Approximate values: calculated results with some random noise added.

Estimated hole barrier from the lower sheet into the upper for an antimonene/TeO2 heterobilayer (remark: this method failed a lab check: barrier for holes) (approximate r2SCAN+rVV10 with HSE06 band edges): about -2.4 eV.
Applied to HfS2 on WSe2 (remark: this method failed a lab check: barrier for holes), approximate r2SCAN+rVV10 with HSE06 band edges gives the hole barrier from the lower sheet into the upper as about 1.7 eV.
With approximate r2SCAN+rVV10 with HSE06 band edges, the hole barrier from the lower sheet into the upper for a LaOCl/HfS2 heterobilayer (remark: this method failed a lab check: barrier for holes) is 1.16 eV.
For the hole barrier from the lower sheet into the upper of a ZrSe3/ZrSe2 heterobilayer (remark: this method failed a lab check: barrier for holes), approximate r2SCAN+rVV10 with HSE06 band edges yields about 0.10 eV.
If approximate r2SCAN+rVV10 with HSE06 band edges is used for a PtSe2/InSe heterobilayer (remark: this method failed a lab check: barrier for holes), the resulting hole barrier from the lower sheet into the upper is -0.4 eV.
We consider a GeS/PtSSe heterobilayer (remark: this method failed a lab check: barrier for holes), for which the approximate r2SCAN+rVV10 with HSE06 band edges hole barrier from the lower sheet into the upper is about -0.49 eV.
At the approximate r2SCAN+rVV10 with HSE06 band edges level, the hole barrier from the lower sheet into the upper for a Mo0.75W0.25S2/SnSe2 heterobilayer (remark: this method failed a lab check: barrier for holes) is -0.63 eV.
As for a MgAl2Se4/HgI2 heterobilayer (remark: this method failed a lab check: barrier for holes), the hole barrier from the lower sheet into the upper with approximate r2SCAN+rVV10 with HSE06 band edges comes out at about -0.5 eV.
The entry for GaSe on MgPSe3 (remark: this method failed a lab check: barrier for holes) records the approximate r2SCAN+rVV10 with HSE06 band edges hole barrier from the lower sheet into the upper as -0.1 eV.
